Estimates, from a fitted model

Each compound, then its ML-estimated band gap [electron volts]
Cl3I3PtRb2 is 1.49
Fe0.25Ga0.75Cl3 is 3.37
AgAlSiS4 is 3.63
Fe6S9Te2Zr is 0.61
Cs0.98Rb0.02SbS6 is 2.28
Cu2HgS2Se2Sn is 0.76
Ce0.42Sm0.58O1.9 is 3.14
MnPbRh2S5 is 0.69
TaNi0.5Fe0.64Te3 is 0.09
CeO8Te2 is 2.87
RuGe0.92Si0.08 is 0.21
Lu0.3Pr0.7VO4 is 3.36
EuO6SiTa [Pnma] is 3.60
GaGe2KO7Rb2 is 4.70
CdTe0.4Se0.6 is 1.42
In2FeS3.9Se0.1 is 1.40
Cs3Bi0.19Sb1.81Br9 [P-3m1] is 2.48
LiO6V is 2.25
Sr2RhZrS0.1O5.9 is 2.12
SnSe0.91I0.09 is 0.92
Hg0.6Cd0.4S is 1.52
In0.993Pt0.009Os0.006As0.993S0.993 is 1.36
Mn2B7HO14 is 3.51
Al2SnGeSe6 is 1.81
BrErO3S is 4.99
AgGaI4 is 3.08
Na3Be8GeB9O25 is 5.63
Al0.1Ga0.9Sb is 0.84
Ba2Ge2MnOS6 is 3.15
Mo0.98Ru0.02Se2 is 1.43
Ag0.01Cu1.212Ga5.187Se7.591 is 1.79
CuPPr2S5 is 2.16